Machine-learning estimates, not calculations

- Fm-3m Yb(111) on R-3m CuAlO2(01-12): estimated r2SCAN+rVV10 (remark: this method failed a lab check: work of separation) work of separation 1.21 J/m²